In place of calculations or measurements, all entries below give a machine-learned model's estimate of what the named method would yield. Some random noise has been added.

The binding energy (positive if they attract) (between neutral defects) that surrogate HSE assigns to a Ru interstitial defect complexed with the C self-interstitial in 4H-carborundum is 2.2 eV.
With exchange and correlation described by surrogate r²SCAN+rVV10, the relaxed interfacial work of separation for Sn (100) on NbO (110) (niobium monoxide structure) with 12.0 atoms/nm² of Cl trapped beneath the film (remark: this method has passed no lab check, and failed one on pairs that react) is 0.63 J/m².
What does surrogate HSE give for the binding energy of the complex (neutral defects, energy released on pairing) of the $\mathrm{Au_{Si}}$-$\mathrm{F_{i}}$ complex in zinc blende Si$_{0.5}$Ge$_{0.5}$ (F-43m, #216, modeled as an ordered alloy)? 0.7 eV.
Note on a vacancy on the In sublattice next to a Nb interstitial (V_In–Nb_i) in zinc-blende InP: pair binding energy (> 0 is attractive) for neutral defects with surrogate HSE is 4.76 eV.
For Cl at an interstitial site at the boundary between Si (100) and a film of W (remark: an idealized interface), the surrogate r²SCAN interface segregation energy (referenced to the dopant inside the semiconductor, negative if the best interface site attracts it) is -3.6 eV.
